Q: What does ML-r2SCAN+D3 give for a-As40Ge13Se32Te15 (remark: a learned potential made the glass)?
A: The formation energy is 0.01 eV/atom.

Q: What does ML-r2SCAN+D3 give for a-As20Si22S42Te16 (remark: a learned potential made the glass)?
A: The formation energy is -0.31 eV/atom.

Task: estimate the ML-r²SCAN result for a-Si0.42Ta0.25Sc0.25Al0.08O1.354N0.404 (remark: a learned potential made the glass).
Answer: formation energy -2.63 eV/atom

Task: estimate the ML-r²SCAN result for a-Ti0.62Si0.38O1.53N0.313 (remark: a learned potential made the glass).
Answer: formation energy -2.58 eV/atom

Q: What does ML-r2SCAN+D3 give for a-Sb8Ge28S64 (remark: a learned potential made the glass)?
A: The formation energy is -0.26 eV/atom.

Q: What does ML-r²SCAN give for a-Si0.51Y0.49O0.877N0.585 (remark: a learned potential made the glass)?
A: The formation energy is -2.58 eV/atom.

Q: What does ML-r²SCAN give for a-Si0.9Sr0.09La0.01O1.316N0.393 (remark: a learned potential made the glass)?
A: The formation energy is -2.46 eV/atom.

Task: estimate the ML-r2SCAN+D3 result for amorphous Ga11Si12S47Te30 (remark: a learned potential made the glass).
Answer: formation energy -0.36 eV/atom

Task: estimate the ML-r²SCAN result for a-Si0.61Mg0.31La0.08O1.305N0.23 (remark: a learned potential made the glass).
Answer: formation energy -2.69 eV/atom

Q: What does ML-r2SCAN+D3 give for a-Ga62Si10S28 (remark: a learned potential made the glass)?
A: The formation energy is -0.42 eV/atom.

Q: What does ML-r2SCAN+D3 give for a-Ge36As9Te55 (remark: a learned potential made the glass)?
A: The formation energy is 0.07 eV/atom.

Task: estimate the ML-r2SCAN+D3 result for a-Rb13Ge87 (remark: a learned potential made the glass).
Answer: formation energy -0.32 eV/atom

Q: What does ML-r²SCAN give for a-Si0.94Sc0.06O1.433N0.358 (remark: a learned potential made the glass)?
A: The formation energy is -2.50 eV/atom.

Task: estimate the ML-r2SCAN+D3 result for a-Ge20Te67S13 (remark: a learned potential made the glass).
Answer: formation energy 0.02 eV/atom

Task: estimate the ML-r²SCAN result for a-Si0.66Y0.18Mg0.16O1.5N0.167 (remark: a learned potential made the glass).
Answer: formation energy -2.87 eV/atom

Q: What does ML-r2SCAN+D3 give for a-Sb42As14Te33Se11 (remark: a learned potential made the glass)?
A: The formation energy is 0.00 eV/atom.

Q: What does ML-r²SCAN give for a-Y0.53Si0.41Ta0.06O1.198N0.378 (remark: a learned potential made the glass)?
A: The formation energy is -2.92 eV/atom.

Task: estimate the ML-r²SCAN result for amorphous Si78Ta22 oxynitride with 37% N (remark: a learned potential made the glass).
Answer: formation energy -2.11 eV/atom

Q: What does ML-r²SCAN give for amorphous 62TeO2–38MgO (mol%) (remark: a learned potential made the glass)?
A: The formation energy is -1.89 eV/atom.

Task: estimate the ML-r²SCAN result for a-Si0.87La0.13O1.53N0.27 (remark: a learned potential made the glass).
Answer: formation energy -2.68 eV/atom

Task: estimate the ML-r²SCAN result for amorphous Al60Gd23Sr10Si7 oxide (remark: a learned potential made the glass).
Answer: formation energy -3.23 eV/atom

Task: estimate the ML-r2SCAN+D3 result for a-Ge31I37Se32 (remark: a learned potential made the glass).
Answer: formation energy -0.16 eV/atom

Task: estimate the ML-r²SCAN result for amorphous Se70Al30 oxynitride with 22% N (remark: a learned potential made the glass).
Answer: formation energy -1.69 eV/atom

Q: What does ML-r²SCAN give for amorphous 37.7TiO2–14.3Y2O3–27.4SrO–20.6SiO2 (mol%) (remark: a learned potential made the glass)?
A: The formation energy is -3.32 eV/atom.

Q: What does ML-r2SCAN+D3 give for a-Si35Se65 (remark: a learned potential made the glass)?
A: The formation energy is -0.39 eV/atom.

Task: estimate the ML-r2SCAN+D3 result for amorphous C15Ga13Se50Ge22 (remark: a learned potential made the glass).
Answer: formation energy -0.36 eV/atom

Task: estimate the ML-r2SCAN+D3 result for amorphous As29Te63Se8 (remark: a learned potential made the glass).
Answer: formation energy 0.10 eV/atom

Q: What does ML-r²SCAN give for amorphous Mg58Al35Ti7 oxide (remark: a learned potential made the glass)?
A: The formation energy is -2.96 eV/atom.

Task: estimate the ML-r2SCAN+D3 result for a-As55Sb5Ge29S11 (remark: a learned potential made the glass).
Answer: formation energy 0.02 eV/atom

Task: estimate the ML-r²SCAN result for amorphous Ti50Ge50 oxide (remark: a learned potential made the glass).
Answer: formation energy -2.51 eV/atom

Task: estimate the ML-r2SCAN+D3 result for amorphous Ge28Sb6S46Ga20 (remark: a learned potential made the glass).
Answer: formation energy -0.33 eV/atom

Task: estimate the ML-r2SCAN+D3 result for a-Ge38Si7Se26Te29 (remark: a learned potential made the glass).
Answer: formation energy -0.06 eV/atom